Estimated by a model fitted to DFT

## film of hexagonal Ti2InN(10-10) on L12 TmIn3(100)
surrogate r2SCAN+rVV10 results
ideal work of separation (W_sep): 1.59 J/m²

## MoN(10−10) (δ-MoN structure)/Pt(001) interface
surrogate r2SCAN+rVV10 results
remark: this method has passed no lab check, and failed one on pairs that react
separation work: 3.39 J/m²

## film of B2 HoHg(100) on D03 LaMg3(110)
surrogate r2SCAN+rVV10 results
ideal work of separation (W_sep): 2.06 J/m²

## film of ζ-Fe2N-type V2C(111) on hexagonal ZrNi3(10-10)
surrogate r2SCAN+rVV10 results
ideal work of separation (W_sep): 4.26 J/m²

## film of cubic YZn(111) on body-centered cubic V(110)
surrogate r2SCAN+rVV10 results
ideal work of separation (W_sep): 3.26 J/m²

## film of tetragonal TiAl(110) on cubic GeTe(110)
surrogate r2SCAN+rVV10 results
remark: this method failed a lab check: work of separation
ideal work of separation (W_sep): 1.86 J/m²

## film of tetragonal AlInAs2(001) [zincblende (100)] on tetragonal LaCuOS(001)
surrogate r2SCAN+rVV10 results
ideal work of separation (W_sep): 1.69 J/m²

## film of CrSi2-type NbGe2(0001) on NaCl-type PaN(100)
surrogate r2SCAN+rVV10 results
ideal work of separation (W_sep): 2.52 J/m²

## film of TiAl3-type NbGa3(001) on tetragonal TaAs(001)
surrogate r2SCAN+rVV10 results
ideal work of separation (W_sep): 4.14 J/m²

## film of monoclinic Bi2O3(010) on tetragonal AgInSe2(101)
surrogate r2SCAN+rVV10 results
ideal work of separation (W_sep): 0.79 J/m²

## film of trigonal Ti3O(0001) on hexagonal Pt2B(10-10)
surrogate r2SCAN+rVV10 results
ideal work of separation (W_sep): 5.58 J/m²

## film of orthorhombic NiGe(101) on full-Heusler Co2FeAl(111)
surrogate r2SCAN+rVV10 results
ideal work of separation (W_sep): 4.22 J/m²